Estimates from a network trained on simulations for known or invented materials.

Compound & Space group & System & Method & Remark & Result \\
\hline
Cs6 Ga1 K3 Sb4 & P6$_3$/mmc & - & ML-r2SCAN+rVV10 & - & formation energy -0.6 eV/atom \\
CuAu(101) on B-ended TaB2(0001) (aluminium diboride structure) & - & - & ML-r2SCAN+rVV10 & this method failed a lab check & interfacial cleavage energy 2.6 J m⁻² \\
Ag1 Rh4 Sn3 Sr2 & P-4m2 & (110) face & ML-DFT-r2SCAN & - & specific surface energy 1.1 J m⁻² \\
amorphous SiO$_2$/HfO$_2$ with a mixed-oxide dipole layer (50% Ba, 50% Eu) & - & - & ML-DFT-r2SCAN & a learned potential made the glass; this method failed a lab check; the HfO2 is largely crystalline & threshold-voltage change (ΔV$_{TH}$) -0.97 V \\
As1 La6 Mn4 P2 Se9 Te2 & Pm & - & ML-r2SCAN+rVV10 & - & shear elastic modulus 31 GPa \\
In0.5Ga0.5As/AlAs0.5625Sb0.4375 on In0.75Al0.25As(110) & - & - & ML-HSE06+SOC & this method failed a lab check & conduction band offset E$_c$(second layer) − E$_c$(first layer) 1.1 eV \\
tetragonal Zr$_9$S$_2$(001) on a cubic CaF$_2$(111) substrate & - & - & ML-r2SCAN+rVV10 with HSE06 band edges & this method failed a lab check & Schottky barrier height for electrons 2.2 eV \\
Sb & R-3m & In at infinite dilution & ML-r2SCAN+rVV10 & - & E$_{sol}$ relative to the pure solute element 0.1 eV \\
amorphous TiP (atomic ratio Ti:P = 70:30) & - & - & ML-DFT-r2SCAN & a learned potential made the glass; the modulus is about 15% above a fully relaxed glass's & elastic modulus 156 GPa \\
Cr1 Ni5 Rh6 & Cmmm & - & ML-DFT-r2SCAN & - & intrinsic resistivity at 300 K 10 μΩ cm \\
Ru2AsP3 & Pm & - & ML-DFT-r2SCAN & - & m$_e$* 0.8 m_0 \\
Dy1 O4 V1 & P4/nbm & (100) face & ML-DFT-r2SCAN & 4f levels left out & ionization energy 7.6 eV \\
PrMgGe & P4/nmm & (001) surface & ML-BEEF-vdW, on RPBE's structures & - & CO adsorption energy (BEEF-vdW) -0.9 eV \\
amorphous Si-Ca-O-N (cation ratio Si:Ca = 59:41, N/(N+O) = 0.06) & - & - & ML-DFT-r2SCAN & a learned potential made the glass & DC dielectric constant 8 \\
I4/mcm BaTe2(101) on I4/mmm Bi2O2Se(101) & - & - & ML-r2SCAN+rVV10 with HSE06 band edges & - & valence band offset E$_v$(film) − E$_v$(substrate) 1.0 eV \\
As1 Se1 Ti1 & Immm & - & ML-DFT-HSE06 & - & estimated E$_{gap}$ 0.0 eV \\
B4 In3 O12 Tl1 & R-3c & - & ML-r2SCAN+rVV10 & - & m$_e$* 0.5 m_0 \\
amorphous NbTaBiGeO$_x$ (Nb:Ta:Bi:Ge = 38:34:19:9) & - & - & ML-DFT-r2SCAN & a learned potential made the glass & DC dielectric constant 21 \\
C1 Zr3 & Immm & - & ML-DFT-r2SCAN & - & shear elastic modulus 66 GPa \\
Cl10 La6 Tc1 & P1 & - & ML-DFT-HSE06 & - & estimated E$_{gap}$ 0.5 eV \\
monolayer GaSe on TaS2 & - & - & ML-r2SCAN+rVV10 with HSE06 band edges & this method failed a lab check & Schottky barrier height for electrons 2.5 eV \\
K2 O3 Ti1 & Cmcm & $\mathrm{Al_{Ti}}$ center & ML-r2SCAN with HSE06 band edges & further charges may be stable & (0/-1) defect level above the top of the valence band 1.6 eV \\
single-layer BiOI on a Cu$_3$Au(111) electrode & - & - & ML-r2SCAN+rVV10 with HSE06 band edges & this method failed a lab check & Schottky barrier height for electrons -0.5 eV \\
Ru(0001) on top of Ru-terminated RuSi(111) & - & - & ML-r2SCAN+rVV10 & this method failed a lab check & interfacial cleavage energy 4.3 J m⁻² \\
CoCu9Ge2 & P4/mmm & - & ML-DFT-r2SCAN & - & estimated E$_{gap}$ 0.0 eV \\
ZrVSi–diamond(111) interface & - & - & ML-DFT-r2SCAN & - & interface energy E$_{int}$ 2.9 J m⁻² \\
Cd1 Cl5 Cs1 Mn1 & C2/c & at a temperature of 300 K & ML-r2SCAN+U+rVV10 & - & lattice thermal conductivity without isotope scattering 0.5 W/m·K \\
Ba2 H6 Pt1 & Cmce & $\mathrm{Al_{H}}$ center & ML-DFT-HSE06 & further charges may be stable & (0/-1) defect level above the top of the valence band 2.1 eV \\
GaP$_{0.375}$As$_{0.625}$/Si interface on a (001) InP substrate & - & - & ML-HSE06+SOC & this method failed a lab check & valence band offset E$_v$(first layer) − E$_v$(second layer) 0.1 eV \\
amorphous Si10S48Te42 & - & - & ML-r2SCAN with HSE06's shift & a learned potential made the glass; this method failed a lab check & estimated optical band gap E$_g$ from the Tauc plot 0.8 eV \\
KCd26Se26At & F-43m & - & ML-DFT-HSE06 & - & estimated E$_{gap}$ 1.4 eV \\
cubic YbIn(100) with a W(110) [Im-3m] overlayer & - & - & ML-r2SCAN+rVV10 & this method failed a lab check & work of separation (WoS) 3.1 J m⁻² \\